Estimates, from a fitted model

Table. ML-estimated volume per atom [Å³ per atom].
H$_{15}$IrMnN$_{5}$Cl$_{5}$ = 11.73
CoNbH$_{4}$ClO$_{3}$ = 11.32
NaSrFeMoF$_{9}$ = 13.87
La$_{2}$Te$_{2}$S$_{2}$O$_{13}$ (P$\bar{1}$) = 14.40
CdH10C4Te2 = 13.40
CsLi$_{3}$Ho$_{2}$Te$_{5}$ (Cmcm) = 31.0
Lu$_{3}$FeC$_{4}$ = 12.75
ScTi = 20.8
Cu$_{2}$H$_{3}$BrO$_{3}$ = 11.35
LaO$_{0.54}$F$_{0.46}$BiS$_{2}$ = 22.5
Ba$_{3}$As$_{3}$ClO$_{10}$ = 17.23
Sm2Au5Cl21 = 28.0
MnBe$_{2}$B$_{2}$O$_{6}$ = 8.90
TeZn$_{13}$ = 16.56
CsZnAsO$_{4}$ = 18.03
Cs4InSbBr12 = 36.6
Cs7NbP4 = 39.5
Sn$_{2}$H$_{18}$C$_{6}$Se = 11.12
Li$_{14}$Fe$_{4}$O$_{13}$ = 9.78
NaCu2BAs2H2O10 = 10.78
Mg2TiO3F2 = 11.10
BaSc$_{2}$P$_{4}$O$_{14}$ = 13.76
NaCuGe$_{3}$F$_{8}$ = 15.04
MgNa2GaH7 = 11.35
ScKMo$_{2}$O$_{8}$ = 16.52
KCuCoSeO$_{6}$ = 13.64
C9H4F3BrO = 12.19
SnCr$_{2}$O$_{6}$F$_{2}$ = 14.28
Ba$_{0.75}$Sn$_{0.25}$Tm$_{2}$Se$_{4}$ = 27.0
CeCuBr$_{6}$ = 30.7
HgTe$_{2}$ = 31.3
NdHgPd (P-62m) = 22.3